Machine-learning estimates, not calculations

At the ML-estimated r2SCAN level, Ta_i [+1] in 4H-SiC shows a migration barrier of 2.64 eV.